formula, space group, case, functional, remark, ionisation energy of the defect's deepest level with respect to the closer band edge [eV]
Sc2SiO5, P2_1/c, Ni interstitial, "ML-r2SCAN, against HSE06's band edges", -, 2.68
CdAs2, P4_32_12, Ge at the As position, "ML-r2SCAN, against HSE06's band edges", -, 0.460
Ca3Al3TaSi2O14, P321, H interstitial, "ML-r2SCAN, against HSE06's band edges", -, 1.91
CdInPSe, R3m, Cr at the In position, "ML-r2SCAN+rVV10, against HSE06's band edges", -, 0.492
V2O5, Pnma, Hf at the vanadium position, "ML-r2SCAN+rVV10, against HSE06's band edges", -, 1.62
MgF2, Pa-3, Sb on F's site, "ML-r2SCAN, against HSE06's band edges", -, 3.95
Sc3IrO6, R-3, Zn interstitial, "ML-r2SCAN, against HSE06's band edges", -, 1.68
n = 3 Ruddlesden–Popper Sr4Ti3O10, -, Ba at the Ti position, "ML-r2SCAN, against HSE06's band edges", -, 1.18
Ag3In2GaSe6, C2, Cr on Ag's site, "ML-r2SCAN, against HSE06's band edges", -, 0.300
SrScAsO, Pmc2_1, Ti at the Sc position, "ML-r2SCAN, against HSE06's band edges", -, 0.63
MgInPS, R3m, Na on Mg's site, "ML-r2SCAN+rVV10, against HSE06's band edges", -, 0.412
InAl2P3, Cmc21, Si on P's site, "ML-r2SCAN+rVV10, against HSE06's band edges", -, 0.60
ordered Mg0.25Cd0.75S, P-43m, Te at the S position, "ML-r2SCAN+rVV10, against HSE06's band edges", -, 0.453
SnS2, P63mc, Bi on Sn's site, "ML-r2SCAN+rVV10, against HSE06's band edges", -, 0.90
ordered Sb2Se2.25S0.75, P-1, Au interstitial, "ML-r2SCAN+rVV10, against HSE06's band edges", -, 0.470
W2As3S4, P312, H interstitial, "ML-r2SCAN+rVV10, against HSE06's band edges", -, 0.52
BaNd2PdO5, P4/mbm, Ca at the Nd position, "ML-r2SCAN+rVV10, against HSE06's band edges", 4f levels left out, 0.64
Ba3Al2P4, Pnma, interstitial H, "ML-r2SCAN+rVV10, against HSE06's band edges", -, 0.71
AlTiNbO6, P4_2nm, S interstitial, "ML-r2SCAN, against HSE06's band edges", -, 1.46
Lu2SiO5, Cmcm, Na interstitial, "ML-r2SCAN, against HSE06's band edges", -, 0.74
Ca3Zn3TeSe2S3, P3m1, P at the S position, "ML-r2SCAN+rVV10, against HSE06's band edges", -, 0.251
BeZnSi2P4, I-4, N interstitial, "ML-r2SCAN, against HSE06's band edges", -, 0.84
Mg3V2O8, Cmce, Li at the Mg position, "ML-r2SCAN, against HSE06's band edges", -, 1.01
Rb2Cu2HfTe4, P4_2/mcm, H interstitial, "ML-r2SCAN, against HSE06's band edges", -, 0.94
Li7Ba6Cu3MgGe4Si2S24, P2, P at the S position, "ML-r2SCAN, against HSE06's band edges", -, 1.16
Y2PtZrO6, C2/m, Cu interstitial, "ML-r2SCAN, against HSE06's band edges", -, 1.18
AlTeI, Pnma, Be on Al's site, "ML-r2SCAN+rVV10, against HSE06's band edges", -, 0.75
GaTaO4, Pnc2, Cr at the Ga position, "ML-r2SCAN, against HSE06's band edges", -, 1.80
ordered Ga0.5Al1.5O3, Pc, F interstitial, "ML-r2SCAN, against HSE06's band edges", -, 2.82
Ag2CdSiS4, I-42m, Bi at the Ag position, "ML-r2SCAN, against HSE06's band edges", -, 0.73
GaAl2P3, Cc, Pt at the Al position, "ML-r2SCAN, against HSE06's band edges", -, 1.08
Sr3Ga3SbSi2O14, P321, Na interstitial, "ML-r2SCAN, against HSE06's band edges", -, 0.79